RbAgS₃ [C2/c, monoclinic] by ML-r²SCAN -> compression modulus 17.4 GPa
PtGaAl4 [I41/amd] by ML-r²SCAN -> compression modulus 109 GPa
BiTaO₄ (bismuth orthotantalate) [C2/c, monoclinic] by ML-r²SCAN -> compression modulus 120 GPa
Ba₂CaAu₄Ga₃ [P-4m2, tetragonal] by ML-r²SCAN -> compression modulus 58 GPa
CrRh₆Pd [P4/mmm, tetragonal] by ML-r²SCAN -> compression modulus 242 GPa
Gd₃Ta₇Al₁₄Ag₁₅ [I4₁/amd, tetragonal] by ML-r²SCAN -> compression modulus 120 GPa
Mn₃(PO₄)₂ (trimanganese bis(orthophosphate)) [P-1, triclinic] by ML-r²SCAN+U+rVV10 -> compression modulus 90 GPa
Al₂TiO₅ (dialuminium titanium pentaoxide) [Pnma, orthorhombic] by ML-r²SCAN -> compression modulus 201 GPa
Zr6CrAs2 [P-62m] by ML-r²SCAN -> compression modulus 116 GPa
Ca16OsTi7O32 [Cm] by ML-r²SCAN -> compression modulus 132 GPa
NiSn2O2(PO4)2 [P21/c] by ML-r²SCAN+U -> compression modulus 100 GPa
NaAlTlGaSi₄O₁₂ [P-1, triclinic] by ML-r²SCAN -> compression modulus 51.8 GPa